* Cu₂SnTe₂ (C2/c): ML-r²SCAN+rVV10 DFT+SOC formation energy -0.04 eV per atom
* ordered Na₀.₅Li₀.₅Ga₄Br₂.₅Cl₂.₅ (C2/c): ML-r²SCAN+rVV10 DFT+SOC formation energy -0.93 eV per atom